Surrogate-model predictions

Formula, Space group, System, Theory, Migration barrier [eV]
BeO, P63mc, "Cu migration by the interstitial mechanism, wurtzite, charge +2", ML-estimated r2SCAN meta-GGA, 0.93
Y2O3, "Ia-3, no. 206", "potassium–vacancy pair moving on the yttrium sublattice, bixbyite, charge state -5", ML-r2SCAN meta-GGA, 2.53
Si3N4, "P63/m, no. 176", "Pt(i) diffusion, β-phase, charge state +1", estimated r2SCAN meta-GGA, 0.57
Al2O3, R-3c, "Ag migration by the vacancy mechanism, corundum, on Al's site, paired with a vacancy of Al, charge -4", ML-HSE06 hybrid DFT, 2.39
ZrO2, "P42/nmc, no. 137", "Ca(i) diffusion, tetragonal, charge state +2", ML-predicted r2SCAN meta-GGA, 2.08
BN, "P63/mmc, no. 194", "Cu(i) diffusion, hexagonal, charge state -1", surrogate HSE06 hybrid DFT, 0.12
La2O3, "P-3m1, no. 164", "S(i) diffusion, hexagonal, charge state 0", ML-r2SCAN meta-GGA, 0.9
ordered In0.5Ga0.5As, "P-4m2, no. 115", "Sn(i) diffusion, ordered zinc-blende, charge state +4", surrogate r2SCAN meta-GGA, 1.48
HfSiO4, "I41/amd, no. 141", "phosphorus–vacancy pair moving on the oxygen sublattice, zircon-type, charge state +1", ML-r2SCAN meta-GGA, 2.61
Rh, -, gold–vacancy pair moving on the rhodium sublattice, surrogate r2SCAN meta-GGA, 1.85
ZnSe, -, "tin–vacancy pair moving on the zinc sublattice, charge state -2", estimated r2SCAN meta-GGA, 1.62
CoSi2, Fm-3m, "He migration by the interstitial mechanism, fluorite-type", ML-r2SCAN meta-GGA, 0.34
AlN, -, "Pt(i) diffusion, charge state +2", ML-predicted HSE06 hybrid DFT, 1.72
CaF2, "Fm-3m, no. 225", "B(i) diffusion, fluorite-type, charge state +1", ML-estimated r2SCAN meta-GGA, 1.38
ZnTe, -, "Si(i) diffusion, charge state +2", ML-predicted r2SCAN meta-GGA, 0.7
In2O3, "Ia-3, no. 206", "Pd(i) diffusion, bixbyite, charge state +1", ML-estimated r2SCAN meta-GGA, 0.65